Surrogate-model predictions

According to ML-r2SCAN+rVV10, neodymium aluminate (11-20) [R-3c]/aluminum nitride (11-20) [P6$_3$mc] has a work of separation of 2.11 J/m².
According to ML-r2SCAN+rVV10, Pm-3m SrHg(111) on Fd-3m HfMo2(111) has a work of separation of 3.04 J/m².